Estimated by a model fitted to DFT

compound  functional  work of separation [J/m2]
cubic KBr(100) covered by orthorhombic Rb2ZnCl4(001)  ML-estimated r2SCAN+rVV10  0.23